Machine-learning estimates, not calculations

ML-r2SCAN+rVV10 predicts that I41/amd ZrSiO4(110) on P42/mnm ZnF2(100) has a work per unit area to separate the interface into two free surfaces of 2.2 J m⁻².